Within ML-HSE06 + SOC, the interface of Zn0.375Cd0.625S0.1875Se0.8125 with ZnTe, coherently strained to (110)-oriented InP (remark: this method failed a lab check) is found to have a conduction-band edge of ZnTe above that of Zn0.375Cd0.625S0.1875Se0.8125 of 1.29 eV. A (01-15) slab of GeSn3S4 (R-3m) was studied in ML-r2SCAN+rVV10, where its specific surface energy equals 0.27 J/m2. Within ML-DFT-r2SCAN, a dilute In solute in Sr (Pm-3n) is found to have an E_sol relative to the pure solute element of -0.67 eV. In2CoY6 (Imm2) was studied in ML-DFT-r2SCAN, where its plasma frequency ωp equals 1.64 eV.